Machine-learning estimates (not calculations)

With ML-r2SCAN, we obtain for Sc3Ni8Rh (R3m) a compression modulus of 173 GPa.